hexagonal TaB2(10-11) on a hexagonal C(0001) substrate by ML-r²SCAN+rVV10 (remark: this method failed a lab check) -> work per unit area to separate the interface into two free surfaces 0.45 J m⁻²
Ba2BiInO6 (space group Pnma) by ML-DFT-r2SCAN -> compression modulus 124 GPa
amorphous Bi52Pb48 oxide by ML-r²SCAN+rVV10 (remark: a learned potential made the glass) -> gravimetric density 8.23 g/cm3
β-(ScxGa1−x)2O3 (x = 0.25)/β-Al0.75In0.5Ga0.75O3 heterojunction on a (010) β-In0.25Ga1.75O3 substrate by an ML model of a dielectric-dependent hybrid + SOC (remark: this method failed a lab check) -> ΔEc (β-Al0.75In0.5Ga0.75O3 relative to β-Sc0.5Ga1.5O3) -0.50 eV